Machine-learning estimates for real and hypothetical materials

the LaGa0.75Sc0.25O3/PbTi0.5Ge0.5O3 heterojunction, (001) orientation, at the in-plane lattice constant of BaTiO3 was studied in an ML model of a dielectric-dependent hybrid with spin–orbit coupling (remark: this method failed a lab check), where its E_v(LaGa0.75Sc0.25O3) - E_v(PbTi0.5Ge0.5O3) equals -1.06 eV.
the β-Al1.25In0.25Ga0.5O3/β-Al1.5In0.25Ga0.25O3 heterojunction, (010) orientation, at the in-plane lattice constant of β-Al0.75Ga1.25O3 was studied in an ML model of a dielectric-dependent hybrid with spin–orbit coupling (remark: this method failed a lab check), where its E_v(β-Al1.25In0.25Ga0.5O3) - E_v(β-Al1.5In0.25Ga0.25O3) equals 0.06 eV.
Within an ML model of a dielectric-dependent hybrid with spin–orbit coupling, Ba0.5Sr0.5Hf0.25Sn0.75O3/SrZr0.5Sn0.5O3 on KTa0.25Sb0.75O3(001) (remark: this method failed a lab check) is found to have an E_v(Ba0.5Sr0.5Hf0.25Sn0.75O3) - E_v(SrZr0.5Sn0.5O3) of 0.04 eV.
Within an ML model of a dielectric-dependent hybrid with spin–orbit coupling, the Ba0.5Sr0.5TiO3/NaTaO3 heterojunction, (001) orientation, at the in-plane lattice constant of SrTiO3 (remark: this method failed a lab check) is found to have an E_v(Ba0.5Sr0.5TiO3) - E_v(NaTaO3) of 0.68 eV.
Within an ML model of a dielectric-dependent hybrid with spin–orbit coupling, the NaTaO3/SrHfO3 heterojunction, (001) orientation, at the in-plane lattice constant of Sr0.5Ca0.5HfO3 (remark: this method failed a lab check) is found to have an E_v(NaTaO3) - E_v(SrHfO3) of 0.43 eV.
the AgTaO3/Sr0.5Pb0.5TiO3 heterojunction, (001) orientation, at the in-plane lattice constant of SrSnO3 was studied in an ML model of a dielectric-dependent hybrid with spin–orbit coupling (remark: this method failed a lab check), where its E_v(AgTaO3) - E_v(Sr0.5Pb0.5TiO3) equals -0.39 eV.
Within an ML model of a dielectric-dependent hybrid with spin–orbit coupling, the NaSbO3/LaAl0.25Sc0.75O3 heterojunction, (001) orientation, at the in-plane lattice constant of PbTiO3 (remark: this method failed a lab check) is found to have an E_v(NaSbO3) - E_v(LaAl0.25Sc0.75O3) of -0.77 eV.
the LaGaO3/BaTiO3 heterojunction, (001) orientation, at the in-plane lattice constant of PbZr0.5Ge0.5O3 was studied in an ML model of a dielectric-dependent hybrid with spin–orbit coupling (remark: this method failed a lab check), where its E_v(LaGaO3) - E_v(BaTiO3) equals -0.30 eV.
the KNbO3/SrZr0.25Ge0.75O3 heterojunction, (001) orientation, at the in-plane lattice constant of K0.5Ag0.5NbO3 was studied in an ML model of a dielectric-dependent hybrid with spin–orbit coupling (remark: this method failed a lab check), where its E_v(KNbO3) - E_v(SrZr0.25Ge0.75O3) equals -0.02 eV.
the β-AlIn0.25Ga0.75O3/β-In0.25Ga1.75O3 heterojunction, (−201) orientation, at the in-plane lattice constant of β-Al0.75In0.25GaO3 was studied in an ML model of a dielectric-dependent hybrid with spin–orbit coupling (remark: this method failed a lab check), where its E_v(β-AlIn0.25Ga0.75O3) - E_v(β-In0.25Ga1.75O3) equals -0.21 eV.
the PbZr0.25Sn0.75O3/Ba0.5Pb0.5SnO3 heterojunction, (001) orientation, at the in-plane lattice constant of KTaO3 was studied in an ML model of a dielectric-dependent hybrid with spin–orbit coupling (remark: this method failed a lab check), where its E_v(PbZr0.25Sn0.75O3) - E_v(Ba0.5Pb0.5SnO3) equals 0.47 eV.
Within an ML model of a dielectric-dependent hybrid with spin–orbit coupling, the Ba0.5Sr0.5HfO3/PbZrO3 heterojunction, (001) orientation, at the in-plane lattice constant of LaScO3 (remark: this method failed a lab check) is found to have an E_v(Ba0.5Sr0.5HfO3) - E_v(PbZrO3) of -1.26 eV.
Within an ML model of a dielectric-dependent hybrid with spin–orbit coupling, the K0.5Ag0.5NbO3/SrHfO3 heterojunction, (001) orientation, at the in-plane lattice constant of SrTiO3 (remark: this method failed a lab check) is found to have an E_v(K0.5Ag0.5NbO3) - E_v(SrHfO3) of 0.84 eV.
the BaTi0.5Ge0.5O3/BiScO3 heterojunction, (001) orientation, at the in-plane lattice constant of PbSnO3 was studied in an ML model of a dielectric-dependent hybrid with spin–orbit coupling (remark: this method failed a lab check), where its E_v(BaTi0.5Ge0.5O3) - E_v(BiScO3) equals -0.67 eV.
the K0.5Ag0.5TaO3/SrHf0.5Ti0.5O3 heterojunction, (001) orientation, at the in-plane lattice constant of YScO3 was studied in an ML model of a dielectric-dependent hybrid with spin–orbit coupling (remark: this method failed a lab check), where its E_v(K0.5Ag0.5TaO3) - E_v(SrHf0.5Ti0.5O3) equals 0.39 eV.
Sr0.5Pb0.5Hf0.5Ti0.5O3/K0.5Na0.5NbO3 on PbHfO3(001) was studied in an ML model of a dielectric-dependent hybrid with spin–orbit coupling (remark: this method failed a lab check), where its E_v(Sr0.5Pb0.5Hf0.5Ti0.5O3) - E_v(K0.5Na0.5NbO3) equals 0.52 eV.
Within an ML model of a dielectric-dependent hybrid with spin–orbit coupling, the β-Al1.5In0.25Ga0.25O3/β-AlIn0.25Ga0.75O3 heterojunction, (010) orientation, at the in-plane lattice constant of β-Al0.5Ga1.5O3 (remark: this method failed a lab check) is found to have an E_v(β-Al1.5In0.25Ga0.25O3) - E_v(β-AlIn0.25Ga0.75O3) of -0.12 eV.
Within an ML model of a dielectric-dependent hybrid with spin–orbit coupling, β-Al0.5Ga1.5O3/β-Al1.25Ga0.75O3 on β-Ga2O3(−201) (remark: this method failed a lab check) is found to have an E_v(β-Al0.5Ga1.5O3) - E_v(β-Al1.25Ga0.75O3) of 0.25 eV.
Within an ML model of a dielectric-dependent hybrid with spin–orbit coupling, the β-Al0.25In0.5Ga1.25O3/β-Al0.5In0.5GaO3 heterojunction, (001) orientation, at the in-plane lattice constant of β-Al0.5Ga1.5O3 (remark: this method failed a lab check) is found to have an E_v(β-Al0.25In0.5Ga1.25O3) - E_v(β-Al0.5In0.5GaO3) of -0.04 eV.
the KNb0.5Sb0.5O3/NaNbO3 heterojunction, (001) orientation, at the in-plane lattice constant of SrTiO3 was studied in an ML model of a dielectric-dependent hybrid with spin–orbit coupling (remark: this method failed a lab check), where its E_v(KNb0.5Sb0.5O3) - E_v(NaNbO3) equals -0.35 eV.
the β-Al0.75Ga1.25O3/β-Al1.25In0.25Ga0.5O3 heterojunction, (−201) orientation, at the in-plane lattice constant of β-Al0.25Ga1.75O3 was studied in an ML model of a dielectric-dependent hybrid with spin–orbit coupling (remark: this method failed a lab check), where its E_v(β-Al0.75Ga1.25O3) - E_v(β-Al1.25In0.25Ga0.5O3) equals -0.01 eV.
Within an ML model of a dielectric-dependent hybrid with spin–orbit coupling, the NaSbO3/LaScO3 heterojunction, (001) orientation, at the in-plane lattice constant of LSAT (remark: this method failed a lab check) is found to have an E_v(NaSbO3) - E_v(LaScO3) of -1.02 eV.
Within an ML model of a dielectric-dependent hybrid with spin–orbit coupling, the β-Al1.5Ga0.5O3/β-In0.5Ga1.5O3 heterojunction, (001) orientation, at the in-plane lattice constant of β-Al1.5In0.25Ga0.25O3 (remark: this method failed a lab check) is found to have an E_v(β-Al1.5Ga0.5O3) - E_v(β-In0.5Ga1.5O3) of -0.51 eV.
the Sr0.5Pb0.5Hf0.25Ti0.75O3/SrSnO3 heterojunction, (001) orientation, at the in-plane lattice constant of SrZrO3 was studied in an ML model of a dielectric-dependent hybrid with spin–orbit coupling (remark: this method failed a lab check), where its E_v(Sr0.5Pb0.5Hf0.25Ti0.75O3) - E_v(SrSnO3) equals 1.44 eV.
the β-Ga2O3/β-AlGaO3 heterojunction, (001) orientation, at the in-plane lattice constant of β-Al0.25In0.25Ga1.5O3 was studied in an ML model of a dielectric-dependent hybrid with spin–orbit coupling (remark: this method failed a lab check), where its E_v(β-Ga2O3) - E_v(β-AlGaO3) equals 0.11 eV.
the CaSnO3/La0.5Bi0.5ScO3 heterojunction, (001) orientation, at the in-plane lattice constant of SrSnO3 was studied in an ML model of a dielectric-dependent hybrid with spin–orbit coupling (remark: this method failed a lab check), where its E_v(CaSnO3) - E_v(La0.5Bi0.5ScO3) equals -1.47 eV.
Within an ML model of a dielectric-dependent hybrid with spin–orbit coupling, the β-In0.25Ga1.75O3/β-Al0.25In0.5Ga1.25O3 heterojunction, (010) orientation, at the in-plane lattice constant of β-Al0.25In0.5Ga1.25O3 (remark: this method failed a lab check) is found to have an E_v(β-In0.25Ga1.75O3) - E_v(β-Al0.25In0.5Ga1.25O3) of -0.13 eV.
Within an ML model of a dielectric-dependent hybrid with spin–orbit coupling, the β-Al0.25In0.25Ga1.5O3/β-AlIn0.25Ga0.75O3 heterojunction, (010) orientation, at the in-plane lattice constant of β-Al0.25Ga1.75O3 (remark: this method failed a lab check) is found to have an E_v(β-Al0.25In0.25Ga1.5O3) - E_v(β-AlIn0.25Ga0.75O3) of 0.10 eV.
Within an ML model of a dielectric-dependent hybrid with spin–orbit coupling, Ba0.5Pb0.5HfO3/BaZr0.75Sn0.25O3 on BaSnO3(001) (remark: this method failed a lab check) is found to have an E_v(Ba0.5Pb0.5HfO3) - E_v(BaZr0.75Sn0.25O3) of 0.84 eV.
the Ba0.5Pb0.5SnO3/Ba0.5Pb0.5ZrO3 heterojunction, (001) orientation, at the in-plane lattice constant of KNbO3 was studied in an ML model of a dielectric-dependent hybrid with spin–orbit coupling (remark: this method failed a lab check), where its E_v(Ba0.5Pb0.5SnO3) - E_v(Ba0.5Pb0.5ZrO3) equals -0.59 eV.
Within an ML model of a dielectric-dependent hybrid with spin–orbit coupling, the PbHf0.5Ti0.5O3/LaAl0.5Y0.5O3 heterojunction, (001) orientation, at the in-plane lattice constant of PrScO3 (remark: this method failed a lab check) is found to have an E_v(PbHf0.5Ti0.5O3) - E_v(LaAl0.5Y0.5O3) of 0.98 eV.
Within an ML model of a dielectric-dependent hybrid with spin–orbit coupling, the LaInO3/KTaO3 heterojunction, (001) orientation, at the in-plane lattice constant of Ba0.5Ca0.5SnO3 (remark: this method failed a lab check) is found to have an E_v(LaInO3) - E_v(KTaO3) of 0.13 eV.